ML estimates for possibly hypothetical materials

When dilute-limit Si incorporation in Ir (Fm-3m) is calculated with ML-r2SCAN, the solution energy relative to the elemental solute is -0.43 eV. We ran ML-r2SCAN on MgCd3S4 (P-43m) and found that its ε∞ (r2SCAN) is 4.95.